Surrogate-model predictions for real and hypothetical materials (not simulated directly):

Crystal & Space group & Case & Theory & γ$_{surf}$ [J/m2] \\
\hline
Co$_5$MoRu$_2$Rh$_8$ & I4mm & (100) slab & ML-DFT-r2SCAN & 2.5 \\
Ta$_2$Rh$_3$Cu & P$\bar{3}$m1 & (10$\bar{1}$1) slab & ML-DFT-r2SCAN & 2.3 \\
Sr$_3$Ba$_8$Pd(PO$_4$)$_8$ & P$\bar{3}$ & (02$\bar{2}$1) slab & ML-DFT-r2SCAN & 0.7 \\
Cu2Th3S7 & P1 & (001) surface & ML-r²SCAN+rVV10 & 0.8 \\
La$_4$N$_2$S$_3$ & Pnnm & (010) slab & ML-DFT-r2SCAN & 0.7 \\
TaV(PO$_4$)$_3$ & R3c & (11$\bar{2}$0) slab & ML-r²SCAN+U & 0.9 \\
Sc3Ti4Si2N11 & P4bm & (100) surface & ML-DFT-r2SCAN & 1.7 \\
AgCd$_2$BiO$_4$ & I$\bar{4}$2m & (112) slab & ML-DFT-r2SCAN & 0.5 \\